Machine-learning estimates (not simulated directly).

ML-r2SCAN meta-GGA predicts that the CaGe2–3C-SiC(110) interface has an interface energy of 1.83 J/m².